These calculated values have been blurred a little, so none is exact.

In the case of GaSb(110) with a Cu(110) overlayer (remark: this method failed a lab check: a barrier's change between two metals on one substrate), the n-type Schottky barrier from approximate r2SCAN+rVV10 with HSE06 band edges is about 0.40 eV.
The approximate r²SCAN data give the metastable acceptor ionization energy (0/−) for a Sn atom occupying a Hf lattice site neighboring a Sn atom occupying a Hf lattice site in baddeleyite-type hafnium dioxide as about 3.71 eV.
[approximate HSE06] The pairing energy (positive if bound) for Fermi level in the middle of the gap for a Be atom occupying a Ga lattice site neighboring a F interstitial in wurtzite gallium mononitride (P63mc) (remark: Be_Ga–F_i can rearrange into a lower defect; F_i can rearrange into a lower defect) is 0.1 eV.
The approximate r²SCAN number for the dopant energy at the interface relative to that in bulk Si0.5Ge0.5 of the Si0.5Ge0.5/Si(111) heterojunction with Zn on an interfacial Ge or Si site (0.65×10¹⁴ atoms/cm²) (remark: the alloy is an ordered stand-in) is 0.08 eV.
Evaluating the valence band lineup (ScAlN2 measured from BiNbO4) for the ScAlN2(100) [wurtzite (11-20)]/BiNbO4(010) interface with approximate r2SCAN+rVV10 with HSE06 band edges gives 1.59 eV.
When a vertical WSTe/PbI2 heterostructure of monolayers is treated with approximate r2SCAN+rVV10 with HSE06 band edges, the conduction band lineup (WSTe measured from PbI2) is about 1.3 eV.
If approximate r²SCAN is used for arsenic in gold at 500 K, the resulting most negative segregation energy is about -0.4 eV.
Approximate HSE06 metastable trap level E_t − E_v (2+/+) for a Ge atom occupying an Al lattice site neighboring a Hf atom occupying an Al lattice site in alpha-aluminium oxide: about 5.38 eV.
Checked the approximate r2SCAN with HSE06 band edges n-type Schottky barrier for Cr3Si on an InP(110) substrate (remark: this method failed a lab check: a barrier's change between two contacts on one III–V crystal; this method failed a lab check: a barrier's change between two nitrides or other such compounds on Si or Ge) and got about 0.4 eV.
For a Ge atom occupying a Zr lattice site neighboring a Ge atom occupying a Zr lattice site in monoclinic zirconium oxide, we find the approximate r²SCAN metastable acceptor ionization energy (0/−) to be about 3.2 eV.
For B for Si in plane 2 (site 1, with 4 Si as neighbours) at a contact of amorphous Y0.33Si0.67 on Si, sample 4, the dopant segregation energy referenced to the bulk expected from approximate HSE06 + SOC is -0.56 eV.
